ML estimates for materials that may not exist (not calculations):

ML-r2SCAN run on Na₂CoMn₃O₈ (P4₃32) finished: magnetisation = 0.584 T
ML-r2SCAN run on Ir₄Pd₃Cu (P4/mmm) finished: lead of parallel spins over the best other order = 0 meV per magnetic atom
ML-r2SCAN run on Rb₄MgU₃O₁₂ (Im3̄m) finished: distance to the next valence band = 0.000 eV
ML-r2SCAN+U run on Rb6BaHf2Ti6O20 (R-3), neutral O vacancy finished: change of the net moment by a vacancy = 0.010 μB
ML-r2SCAN run on BaCaSc4O8 (Imm2) finished: ionic permittivity = 17.3
ML-r2SCAN run on ScNiO₄ (P2/c) finished: density = 4.69 g/cm³
ML-DD-r2SCANH run on Li₄Ca₃Si₂N₆ (C2/m) finished: excess of the least direct gap over the band gap by DD-r2SCANH = 0.132 eV
ML-r2SCAN run on Sc4V2Fe3NiPt2 (P4/mmm) finished: interband ε2 (2 eV) = 20.0